Machine-learning estimates, not calculations

- trigonal TiS$_2$ (0001) covered by cubic Mo$_3$Ga (111): ML-predicted r2SCAN+rVV10 (remark: this method failed a lab check: work of separation) work of separation 2.58 J m⁻²
- orthorhombic Rh$_2$O$_3$ (100) covered by hexagonal NiAs (10-10): ML-predicted r2SCAN+rVV10 (remark: this method failed a lab check: work of separation) work of separation 1.93 J m⁻²
- trigonal SrMg$_2$N$_2$ (0001) covered by hexagonal Pm (0001): ML-predicted r2SCAN+rVV10 (remark: this method failed a lab check: work of separation) work of separation 1.88 J m⁻²
- P63/mmc Sr(10-11) on R3m KNO3(11-20): ML-predicted r2SCAN+rVV10 (remark: this method failed a lab check: work of separation) work of separation 1.2 J m⁻²
- hexagonal PtSn (10-10) covered by hexagonal Co (10-10): ML-predicted r2SCAN+rVV10 work of separation 2.79 J m⁻²
- cubic Li (100) covered by cubic AuZn (110): ML-predicted r2SCAN+rVV10 work of separation 2.27 J m⁻²
- cubic K (100) covered by cubic Ti$_3$AlN (110): ML-predicted r2SCAN+rVV10 work of separation 0.79 J m⁻²
- TiO$_2$ (100) [P4$_2$/mnm] covered by cubic BaS (100): ML-predicted r2SCAN+rVV10 work of separation 0.66 J m⁻²
- Fm-3m Fe3Si(100) on Fd-3m Si(111): ML-predicted r2SCAN+rVV10 (remark: this method failed a lab check: work of separation) work of separation 3.41 J m⁻²
- orthorhombic Pd$_3$Te$_2$ (110) covered by tetragonal Sn (110): ML-predicted r2SCAN+rVV10 work of separation 1.82 J m⁻²
- Pm-3m TmAu(110) on P63/mmc Ti(10-10): ML-predicted r2SCAN+rVV10 work of separation 3 J m⁻²
- P-4m2 InGaSb2(001) [zincblende (100)] on I-42m Cu2CdSnTe4(001): ML-predicted r2SCAN+rVV10 work of separation 0.74 J m⁻²
- Al (111)/ZnTiO$_3$ (0001): ML-predicted r2SCAN+rVV10 (remark: this method failed a lab check: a work of adhesion's change between two substrates) work of separation 1.07 J m⁻²
- tetragonal Hf$_2$Si (001) covered by cubic ZrRu (100): ML-predicted r2SCAN+rVV10 work of separation 5.75 J m⁻²
- cubic CaO (100) covered by cubic Cs$_2$TeBr$_6$ (100): ML-predicted r2SCAN+rVV10 work of separation 0.15 J m⁻²
- cubic Ag (110) covered by tetragonal Mo$_5$Si$_3$ (110): ML-predicted r2SCAN+rVV10 work of separation 2.43 J m⁻²
- tetragonal Ca$_4$Sb$_2$O (001) covered by hexagonal Er (10-11): ML-predicted r2SCAN+rVV10 (remark: this method failed a lab check: work of separation) work of separation 1.16 J m⁻²
- 6H SiC (0001)A covered by tetragonal Pa (110): ML-predicted r2SCAN+rVV10 (remark: this method failed a lab check: work of separation) work of separation 5 J m⁻²
- cubic BaS (100) covered by tetragonal KAlF$_4$ (001): ML-predicted r2SCAN+rVV10 work of separation 0.22 J m⁻²
- Fd-3m LaPt2(110) on F-43m BAs(110): ML-predicted r2SCAN+rVV10 (remark: this method failed a lab check: work of separation) work of separation 2.16 J m⁻²
- Im-3m Li(100) on Im-3m K(110): ML-predicted r2SCAN+rVV10 work of separation 0.4 J m⁻²
- Al (111)/MoB$_2$ (10−14): ML-predicted r2SCAN+rVV10 (remark: this method has passed no lab check, and failed one on pairs that react) work of separation 2.68 J m⁻²
- cubic HoN (100) covered by cubic Rh (100): ML-predicted r2SCAN+rVV10 (remark: this method failed a lab check: work of separation) work of separation 2.78 J m⁻²
- cubic TiRe (111) covered by orthorhombic V$_3$B$_4$ (001): ML-predicted r2SCAN+rVV10 work of separation 5.61 J m⁻²